Estimates for ideal, clean interfaces

compound	functional	remark	W_sep [J/m^2]
film of LaGa₂(0001) on SrH₂(100)	surrogate r2SCAN+rVV10	this method failed a lab check: work of separation	1.24
film of Ti(101̄1) on TiRe(100)	surrogate r2SCAN+rVV10	-	6.48
film of Ta(110) on K₂O(111)	surrogate r2SCAN+rVV10	this method failed a lab check: work of separation	0.47
Fm-3m InTe(111) on Cmc21 K2Se3(110)	surrogate r2SCAN+rVV10	this method failed a lab check: work of separation	0.56
P63/mmc Ti(0001) on Pnma NiGe(001)	surrogate r2SCAN+rVV10	-	3.9
film of NaInS₂(101̄1) on CdBr₂(0001)	surrogate r2SCAN+rVV10	-	0.21
film of NiTiO₃(101̄1) on ZnO₂H₂(001)	surrogate r2SCAN+rVV10	-	1.32
film of Lu₂WO₆(001) on LiB₃O₅(100)	surrogate r2SCAN+rVV10	-	2.18
film of TiRu(110) on CuAlS₂(110)	surrogate r2SCAN+rVV10	this method failed a lab check: work of separation	2.28
Y(0001) on TiSi2(111) (C49 structure)	surrogate r2SCAN+rVV10	this method has passed no lab check, and failed one on pairs that react	3.11
Na(110)/Pd₂Si(112̄1)	surrogate r2SCAN+rVV10	this method has passed no lab check, and failed one on pairs that react	1.47
film of Bi(011̄2) on MgF₂(100)	surrogate r2SCAN+rVV10	this method failed a lab check: work of separation	0.23